Estimates, from a fitted model

# ML-estimated band gap [eV]; ML-estimated formation enthalpy [eV/atom]; ML-estimated atomic volume Ω [Å³/atom]; ML-estimated bulk modulus [GPa]; ML-estimated Debye temperature θ_D [K]
CeScS3 | 1.3 -2.33 21.7 85 330
CsPbBr2.81Cl0.19 | 2.4 -1.43 38.6 15.5 120
Sn4AlB2S | 1.0 -0.17 20.6 81 330
Lu0.72Nd0.28VO4 | 3.6 -3.14 13.44 132 400
CsBaF3 | 9.8 -3.64 23.5 36.6 220
ZnBiClO2 | 3.2 -1.46 17.66 51 230
Cs2AgBiCl5.76Br0.24 | 2.7 -1.50 31.7 26.9 160
Al0.8B0.2N | 5.9 -1.50 9.71 218 960
Fe2BAs0.1P2.9O12 | 3.4 -2.28 11.49 69 530
LiGd(PO3)2 | 6.2 -2.94 12.47 78 430
Ga2S6SiSn (Fdd2) | 2.3 -0.76 23.2 31.0 250
Zn0.1Cd0.9Se | 1.8 -0.73 27.5 54 190
NiPbS2O6 | 3.7 -1.36 13.21 53 320
Cs4InSbCl12 | 3.6 -1.72 31.5 10.8 130
HgH | 2.4 0.18 16.08 20.7 110
Cd4As2S (I-42d) | 0.56 -0.28 24.5 54 190
Cu0.75Ag0.2In0.97Ga0.03Te2 | 1.0 -0.32 30.2 41.1 190
TiCdS3 | 1.1 -1.14 20.3 71 280
BaCu2Sn0.4Ge0.6S4 | 2.3 -0.97 22.2 60 290
AlBiTeBr4 | 1.8 -0.92 34.3 15.0 130
NaPSe2 | 2.1 -0.60 25.0 21.4 200
La0.64Ge1.36O2.28N0.66 | 3.9 -2.12 14.42 90 390
BaIn2PbS5 | 2.0 -1.07 25.2 42.6 220
CaHfS0.9Se2.1 (Pnma) | 1.7 -1.87 24.1 61 250
Er2MgCoSe5 | 1.3 -1.52 23.5 61 230
NaSc3(BrO2)2 | 5.0 -3.18 16.62 62 370
As1.94Sb0.06Pt | 0.50 -0.60 17.86 210 370
MnP0.97Ta0.03S3 | 2.9 -0.70 20.9 32.8 250
Rb2Ba0.95Sr0.05SnS4 (I-4) | 3.2 -1.44 30.7 22.9 190
Ca11Sn6B2O26 | 4.5 -2.81 13.01 118 460
EuLuMo2O9 | 3.4 -2.80 14.39 98 340
Zn0.09Mg0.91WO4 | 4.1 -2.57 10.97 153 440